Estimates, from a fitted model

Hi all, just a reminder that the ML-estimated Young's modulus of Co0.04GeRu0.96 is 263 GPa.